Task: estimate the ML-DFT-r2SCAN result for Mg3Sn7 (C2/m).
Answer: Fermi velocity v$_{F}$ (rms) 10.5 ×10⁵ m/s